Estimated by a model fitted to DFT

Crystal	Theory	Remark	Result
Ag (110) on top of ZrSe3 (001)	ML-predicted r²SCAN+rVV10	this method failed a lab check: work of separation	separation work 0.99 J m⁻²
Bi (0001) on top of Sr3Ti2O7 (001)	ML-predicted r²SCAN+rVV10	this method failed a lab check: work of separation	separation work 0.37 J m⁻²
Fm-3m Al(110) on R-3m NaInS2(10-14)	ML-predicted r²SCAN+rVV10	this method failed a lab check: work of separation	separation work 0.82 J m⁻²
Pt (111)/YB2 (10−11)	ML-predicted r²SCAN+rVV10	this method has passed no lab check, and failed one on pairs that react	ideal work of separation (W_sep) 4.08 J m⁻²
HfS2 (0001) on top of Rb2Te (111)	ML-predicted r²SCAN+rVV10	-	separation work 0.29 J m⁻²
I4/mcm Ta2Si(112) on Pmmn Cu3Al(100)	ML-predicted r²SCAN+rVV10	-	separation work 3.48 J m⁻²
Pnma LaFeO3(110) on R-3c LaAlO3(10-11)	ML-predicted r²SCAN+rVV10	-	separation work 3.74 J m⁻²
trigonal SiO2 (10-10) on top of Zn2PN3 (100)	ML-predicted r²SCAN+rVV10	-	separation work 2.33 J m⁻²